formula; space group; case; method; remark; ionization energy [eV]
(01-1)-oriented triclinic Be3Nd2O6 surface; No. 2; from the bulk band edges; ML-DFT-HSE06; 4f levels left out; 6.53
(100)-oriented tetragonal Hg6Rb2S7 surface; No. 102; from the bulk band edges; ML-DFT-HSE06; -; 5.60
(001)-oriented monoclinic VAl3O7 surface; No. 5; from the bulk band edges; ML-DFT-r2SCAN; -; 8.09
(110)-oriented Sc2ZnO4 spinel surface; -; from the bulk band edges; ML-DFT-HSE06; -; 6.73
(100)-oriented tetragonal LiCa2C3H surface; No. 127; from the bulk band edges; ML-DFT-r2SCAN; -; 1.90
(0001)-oriented hexagonal Al2RaO4 surface; No. 182; from the bulk band edges; ML-r2SCAN+rVV10; -; 5.69
(111)-oriented cubic TaCuF6 surface; No. 225; from the bulk band edges; ML-DFT-r2SCAN; -; 5.04
LiCuGa2S4; I-42m; (102) surface, from the bulk band edges; ML-DFT-r2SCAN; -; 5.40
(0001)-oriented trigonal V2MgO6 surface; No. 147; from the bulk band edges; ML-DFT-r2SCAN; -; 9.10
(110)-oriented orthorhombic ordered Cd0.5Zn0.5S surface; No. 31; from the bulk band edges; ML-DFT-HSE06; -; 6.59
(010)-oriented orthorhombic ZnBa2As2 surface; No. 72; from the bulk band edges; ML-DFT-HSE06; -; 3.01
(010)-oriented orthorhombic ordered Sb2Se0.5S2.5 surface; No. 31; from the bulk band edges; ML-r2SCAN+rVV10; -; 5.93
(001)-oriented monoclinic MoMgO4 surface; No. 14; from the bulk band edges; ML-DFT-HSE06; -; 9.29
(001)-oriented triclinic BaCo2P4O14 surface; No. 2; from the bulk band edges; ML-DFT-HSE06; -; 9.30
(011)-oriented orthorhombic Be3Li3As2P surface; No. 67; from the bulk band edges; ML-DFT-HSE06; -; 4.16
(010)-oriented monoclinic UMgSr2O6 surface; No. 14; from the bulk band edges; ML-DFT-HSE06; -; 7.24